Estimates for ideal, clean interfaces

the P6<sub>3</sub>/mmc Ti(0001)/Pnma Ru<sub>2</sub>Si(010) interface was studied in estimated r²SCAN+rVV10, where its W<sub>sep</sub> equals 5.5 J m-2. Within estimated r²SCAN+rVV10, I4/mmm TiH2(101) on P-6m2 InSe(0001) (remark: this method failed a lab check: work of separation) is found to have a W<sub>sep</sub> of 0.3 J m-2.